Rough figures, taken from calculations and perturbed at random.

We consider substitutional Ga on Ge or Si sites at the Ge/Si0.25Ge0.75(001) interface (1.59×10¹⁴ atoms/cm²) (remark: the alloy is an ordered stand-in), for which the approximate HSE06 interfacial segregation energy (Ge bulk reference) is about 0.01 eV.
With approximate r²SCAN with hybrid band edges, the valence band lineup (MoS2 measured from Zr0.9Si0.1O2) for amorphous Zr0.9Si0.1O2 on monolayer MoS2 (remark: a learned potential made the glass; this method failed its lab check) is about 1.94 eV.
Density functional theory with approximate r²SCAN+rVV10 puts the ideal work of separation for a film of F-43m CdTe(110) on P4/nmm SnO(001) at about 0.29 J m⁻².
Property: conduction band lineup (Mo0.75W0.25Te2 measured from WTeSe); system: monolayer MoxW1−xTe2 (x = 0.75) stacked on monolayer WTeSe; approximate r²SCAN+rVV10 with HSE06 band edges value: about 0.4 eV.
Next is Cl migration by the vacancy mechanism in ZrO2 (P21/c, monoclinic, on O's site, paired with a vacancy of O, charge +1) (remark: At the highest saddle the closed shell isn't the lowest electronic state), where approximate HSE06 puts the ΔEm for migration in the (1 0 0) plane at about 2.6 eV.
For reference, the approximate r2SCAN partitioning energy (bulk Ge minus bulk Si) for Br as an interstitial at the interface of Ge on Si(111) (1.95×10¹⁴ per cm²) (remark: another sort of site lies lower) is -0.5 eV.
With approximate HSE06 + spin-orbit coupling, the segregation energy E_seg from the bulk for Sb for Si in plane 5 (site 1, with 1 Ge and 3 Si as neighbours) at a contact of amorphous Ti0.33(Si,Ge)0.67 on Si0.5Ge0.5, sample 4 is about -0.63 eV.
The approximate HSE06 + spin-orbit coupling valence band lineup (Al0.25Ga0.75P measured from In0.0625Al0.9375P) for AlxGa1−xP (x = 0.25)/InxAl1−xP (x = 0.0625) on GaP(001) is about 0.60 eV.
Using approximate r2SCAN, we find that the interfacial segregation energy (Si bulk reference) for the Na interstitial at the interface between Ge and the Si(111) substrate (1.95×10¹⁴ atoms/cm²) is about -0.28 eV.
Estimated valence band lineup (PbI2 measured from CdCl2) for monolayer CdCl2 stacked on monolayer PbI2 (remark: this method failed a lab check: barrier for holes) (approximate r²SCAN+rVV10 with HSE06 band edges): 2.12 eV.
Method: approximate HSE06; property: association energy (energy cost of separating the pair) for neutral pair from neutral constituents; structure: Si substituting for Al paired with an O vacancy defect (Si_Al–Vac_O) in α-Al2O3 (R-3c) (remark: Si_Al–v_O can rearrange into a lower defect); value: 1.83 eV.
Property: association energy (energy cost of separating the pair) for (P_Se-Vac_W) (q = 0) from P_Se (q = 0) + Vac_W (q = 0); system: P substituting for Se paired with a W vacancy defect (P_Se–Vac_W) in 2H-WSe2 (remark: P_Se–v_W(0) can rearrange into a lower defect; P_Se–v_W can rearrange into a lower defect); approximate HSE06 value: 0.62 eV.
In this work, the interfacial segregation energy (Si bulk reference) for Ga in place of Ge or Si at the interface of Si0.5Ge0.5 on Si(001) (0.84×10¹⁴ per cm²) (remark: the alloy is an ordered stand-in) at the approximate r2SCAN level is -0.3 eV.
